SnNb2O6 [C2/c], N on O's site; ML-HSE (remark: further charges may be stable); transition level above valence band (0/-1): 0.4 eV
Al2H3F3 [P1, No. 1], neutral hydrogen vacancy, H-rich; ML-r²SCAN; formation energy: 1.8 eV
WFe3Ni2 [P4/mmm, No. 123]; ML-r²SCAN; estimated band gap: 0.0 eV
Sc6Si10O29 [P-1, No. 2]; ML-r²SCANh; static dielectric constant: 9
β-Al1.5In0.5O3/β-Al1.25Ga0.75O3 interface, strained to β-Al1.5In0.5O3 (−201); an ML model of a dielectric-dependent hybrid + spin-orbit coupling (remark: this method failed a lab check); hole barrier from the first layer into the second: 0.2 eV
Li2TaO3 [Pc, No. 7], (010) surface plane, from the bulk band edges; ML-r²SCAN; ionization energy: 2.7 eV
TeSeO4 [Cc, No. 9], rhodium replacing tellurium, in the growth that favours it most; ML-r²SCAN with HSE06 band edges (remark: further charges may be stable); formation energy with Fermi level in mid gap: 1.7 eV
Be2TeSe [I-42d], Li on Be's site, in the growth that favours it most; ML-r²SCAN with HSE06 band edges (remark: further charges may be stable); formation energy with Fermi level in mid gap: 0.3 eV
CaGaSbO5 [C2/c], N on O's site, in the growth that favours it most; ML-r²SCAN with HSE06 band edges (remark: further charges may be stable); formation energy with Fermi level in mid gap: 3.4 eV
CdZnTe2(001)/Sc interface; ML-r²SCAN; interface energy: -1.3 J/m²
InAs0.375P0.625/In0.5625Ga0.4375As0.625Sb0.375 interface, strained to InAs (001); ML-HSE06 + spin-orbit coupling (remark: this method failed a lab check); electron barrier from the first layer into the second: 0.0 eV
ZnS [F-43m, No. 216], (210) surface plane; ML-r²SCAN+rVV10; surface energy: 1.0 J/m²